Ba₂ZnTe₂F₂ in P4̄m2, no. 115 by ML-r²SCAN+rVV10 shifted to the HSE06 gap → index of refraction at 589 nm for light polarized perpendicular to the c-axis 2.53
FeKF₄ in Cmmm, no. 65 by ML-r²SCAN+U → phonon cut-off frequency ν_max 622 cm^-1
CuPt₃S₈ in R3̄, no. 148 by ML-DFT (r2SCAN) → net magnetization 0.024 T
Rb₂Pd₃Te₄ in Fmmm, no. 69 by ML-r²SCAN+SOC → spin-splitting coefficient α_CB 0.0000 eV Å
C₁₈H₂₀Cd₂N₁₀O₁₂ in P1̄, no. 2 by ML-r²SCAN+rVV10 shifted to the HSE06 gap → ideal solar cell efficiency η (thickness L = 0.5 μm, direct absorption) 0.1 %
PbCa2F8 in I-42m by ML-r²SCAN+SOC → spin-splitting energy ΔE (CB) 0.0 meV
Rb2Th(AsO4)2 in P21/c by ML-r²SCAN shifted to the HSE06 gap → refractive index at 589 nm 1.72
CsPbAsS₄ in P4̄m2, no. 115 by ML-r²SCAN+SOC → valence-band spin-splitting coefficient α 0.0939 eV Å